Neural-network predictions for real and hypothetical materials (not calculations):

| Formula | Symmetry | System | Functional | Remark | Result |
|---|---|---|---|---|---|
| W5Si3 on InGaP2(110) | - | - | ML-r2SCAN with HSE06 band edges | this method failed a lab check | ΦBn 0.78 eV |
| CaZnHf2N4 | Cmcm | - | ML-DFT (r2SCAN) | - | hole effective mass 0.83 m₀ |
| KTaO3/AgTaO3 interface, coherently strained to (001)-oriented CaTiO3 | - | - | an ML model of a dielectric-dependent hybrid + SOC | this method failed a lab check | ΔEc (AgTaO3 relative to KTaO3) 0.21 eV |
| trigonal Hf8Cr9Co6Cu | P-3m1, no. 164 | - | ML-DFT (r2SCAN) | - | bulk modulus B0 132 GPa |
| triclinic Na2Ag3F8 | P-1, no. 2 | - | ML-DFT (r2SCAN) | - | electron effective mass 16.4 m₀ |
| MgTiO3 | Ibca | (110) surface | ML-DFT (r2SCAN) | - | ionization potential (IP) 6.71 eV |
| KMg2(BF4)F4 | P21/m | - | ML-DFT (r2SCAN) | - | hole effective mass 17.6 m₀ |
| non-crystalline Al14.1Si13.4Ti5.8B2.9O63.8 | - | - | ML-r2SCAN+rVV10 | a learned potential made the glass | energy of formation -3.04 eV atom⁻¹ |
| monoclinic CaBiO2F | P2_1/m, no. 11 | - | ML-DFT (r2SCAN) | - | hole effective mass 1.59 m₀ |
| Mg2Mo3O8 | P63mc | - | ML-r2SCAN+U | - | electron effective mass 7.7 m₀ |
| non-crystalline Hf24.5Mg14.4O56.2N4.9 | - | - | ML-r2SCAN with HSE06's shift | a learned potential made the glass; this method failed a lab check | predicted E_Tauc 4.63 eV |
| monolayer ZrSe2 in contact with IrTe2 | - | - | ML-r2SCAN+rVV10 | - | work of adhesion W_adh for rigid separation 0.30 J/m² |
| orthorhombic Sr2MgO2(SO4) | Pmma, no. 51 | - | ML-DFT (r2SCAN) | - | bulk modulus B0 90 GPa |
| Pnma LaBO3(101) on Pa-3 PdSb2(110) | - | - | ML-r2SCAN+rVV10 | this method failed a lab check | interfacial work of separation 0.63 J/m² |
| orthorhombic KPO2F2 | Pnma, no. 62 | (011) face, from the bulk band edges | ML-hybrid DFT (HSE06) | - | ionization potential (IP) 7.84 eV |
| non-crystalline bismuth-tellurium-sulfur (59 at.% Bi, 33 at.% Te and 8 at.% S) | - | - | ML-r2SCAN+rVV10 | a learned potential made the glass | Young's modulus E 25.3 GPa |